Estimates for ideal, clean interfaces

GaP(111)B/HgF<sub>2</sub>(111) stack by ML-r²SCAN+rVV10 => work of separation per unit area 2.18 J/m^2